Estimated by a model fitted to DFT

Compound	Theory	Remark	Interfacial work of separation [J m-2]
F-43m BN(100) on R-3m B(01-12)	ML-r2SCAN+rVV10	-	3.6
Nb3B2(110)/Ni3Sn4(20-1)	ML-r2SCAN+rVV10	-	3.3
MgPd(110)/GaAs(110)	ML-r2SCAN+rVV10	this method failed a lab check: work of separation	1.6
W2C(010)/PdCu3(111)	ML-r2SCAN+rVV10	-	4.1